At the ML model of a learned potential level, amorphous SiO₂–Al₂O₃–TiO₂ (67.1 mol% SiO₂, 24.2 mol% Al₂O₃, 8.7 mol% TiO₂) shows a density of 2.43 g/cm3.
At the ML model of a learned potential level, amorphous Al₁₁Ga₉Ge₂₁Se₅₉ (at.%) shows a density of 4.35 g/cm3.
According to an ML model of a learned potential, amorphous Si₀.₈₆Ti₀.₁₄O₁.₆₆N₀.₂₃ has a density of 2.42 g/cm3.
At the ML model of a learned potential level, amorphous SrO–La₂O₃–Sc₂O₃ (62.1 mol% SrO, 21.4 mol% La₂O₃, 16.6 mol% Sc₂O₃) shows a density of 4.71 g/cm3.
At the ML model of a learned potential level, amorphous Ge₇As₂₁Se₁₀S₆₂ (at.%) shows a density of 2.82 g/cm3.
At the ML model of a learned potential level, amorphous Ga₂₈Si₁₈As₁₃Se₄₁ (at.%) shows a density of 4.22 g/cm3.
At the ML model of a learned potential level, amorphous Ge₃₄Si₂₄Se₄₂ (at.%) shows a density of 3.98 g/cm3.
According to an ML model of a learned potential, amorphous Ga₁₅Sb₁₅Te₃₄Se₃₆ (at.%) has a density of 5.32 g/cm3.
According to an ML model of a learned potential, amorphous Ge₃₀Si₈Se₆₂ (at.%) has a density of 4.04 g/cm3.
At the ML model of a learned potential level, amorphous Ga₇Te₆₈S₂₅ (at.%) shows a density of 5.12 g/cm3.
According to an ML model of a learned potential, amorphous Al₂O₃–Ta₂O₅–Sc₂O₃ (67 mol% Al₂O₃, 25 mol% Ta₂O₅, 8 mol% Sc₂O₃) has a density of 4.65 g/cm3.
At the ML model of a learned potential level, amorphous Ge₀.₈₉Ti₀.₁₁O₁.₅N₀.₃₃ shows a density of 3.61 g/cm3.
According to an ML model of a learned potential, amorphous As₄₂Se₅₈ (at.%) has a density of 4.24 g/cm3.
According to an ML model of a learned potential, amorphous Si₁₁As₂₂Te₂₄Se₄₃ (at.%) has a density of 4.27 g/cm3.
At the ML model of a learned potential level, amorphous Si₈Sb₄₇S₄₅ (at.%) shows a density of 4.16 g/cm3.
According to an ML model of a learned potential, amorphous Ga₆Si₂₅Te₆₉ (at.%) has a density of 4.48 g/cm3.
According to an ML model of a learned potential, amorphous Ge₅₇Si₅Te₃₈ (at.%) has a density of 5.08 g/cm3.
At the ML model of a learned potential level, amorphous Ge37Si28S26Se9 shows a density of 3.43 g/cm3.
At the ML model of a learned potential level, amorphous Ga₁₆Si₁₁S₇₃ (at.%) shows a density of 2.25 g/cm3.
According to an ML model of a learned potential, amorphous Si74Sc20Al6 oxynitride with 32% N has a density of 2.81 g/cm3.
At the ML model of a learned potential level, amorphous Si₉Se₉₁ (at.%) shows a density of 3.81 g/cm3.
According to an ML model of a learned potential, amorphous Ge₆Si₂₉Se₆₅ (at.%) has a density of 3.17 g/cm3.
According to an ML model of a learned potential, amorphous Si65Y35 oxynitride with 18% N has a density of 3.52 g/cm3.
According to an ML model of a learned potential, amorphous Ge31Sb8Se61 has a density of 4.46 g/cm3.
According to an ML model of a learned potential, amorphous Sc₈Sb₄₆Se₃₅S₁₁ (at.%) has a density of 5.12 g/cm3.
At the ML model of a learned potential level, amorphous Ga₂₈Si₈Se₆₄ (at.%) shows a density of 4.16 g/cm3.
At the ML model of a learned potential level, amorphous Ge25Si22Ga8Te45 shows a density of 4.73 g/cm3.
At the ML model of a learned potential level, amorphous GeO₂–Al₂O₃–TiO₂ (53.8 mol% GeO₂, 25 mol% Al₂O₃, 21.2 mol% TiO₂) shows a density of 3.40 g/cm3.
According to an ML model of a learned potential, amorphous Si₈Sb₁₄S₇₈ (at.%) has a density of 2.62 g/cm3.
At the ML model of a learned potential level, amorphous Y₀.₇₁Si₀.₂₂Ta₀.₀₄Sc₀.₀₃ON₀.₄₃ shows a density of 4.87 g/cm3.
According to an ML model of a learned potential, amorphous As₉S₉₁ (at.%) has a density of 2.18 g/cm3.
At the ML model of a learned potential level, amorphous Ge₂₈Te₅₄Se₁₈ (at.%) shows a density of 5.00 g/cm3.